Rough figures, taken from calculations and perturbed at random

Compound; Symmetry; Case; Method; Remark; Result
4H-silicon carbide; -; pair made of a S-for-C substitution and a Mg-for-Si substitution (SC–MgSi); approximate HSE; at or just beyond a band edge in HSE06; (2+/+) thermodynamic transition level above the valence band edge -0.48 eV
diamond cubic silicon; -; pair made of F at an interstitial site and a S substitutional (F(i)–S(Si)); approximate HSE; -; binding energy E_b (positive means attraction) for S(Si)× + F(i)• ⇌ (S(Si)-F(i))• 2.09 eV
zincblende gallium arsenide; F-43m, No. 216; pair made of a Si-for-As substitution and a Si-for-As substitution (SiAs–SiAs); approximate HSE; -; (0/-) thermodynamic transition level above the valence band edge 0.49 eV
wurtzite gallium nitride; P63mc, No. 186; pair made of a C-for-Ga substitution and an Al-for-Ga substitution (CGa–AlGa); approximate HSE; -; (2+/+) thermodynamic transition level above the valence band edge -0.24 eV
alpha-aluminum oxide; -; pair made of a N-for-O substitution and a C-for-O substitution (NO–CO); approximate HSE; -; binding energy E_b (positive means attraction) for neutral pair from neutral constituents 2.18 eV
monoclinic hafnia; -; pair made of a F-for-O substitution and a C-for-O substitution (FO–CO); approximate HSE; -; binding energy E_b (positive means attraction) for C(O)• + F(O)• ⇌ (C(O)-F(O))•• 0.36 eV
2H-aluminum nitride; -; pair made of a Ga-for-Al substitution and a C-for-N substitution (GaAl–CN); approximate HSE; -; (+/0) thermodynamic transition level above the valence band edge 0.56 eV
monoclinic zirconium dioxide; -; pair made of H at an interstitial site and an O-site vacancy (H(i)–V(O)); approximate HSE; the atom fills the vacancy; binding energy E_b (positive means attraction) for V(O)• + H(i)′ ⇌ (V(O)-H(i))× 2.01 eV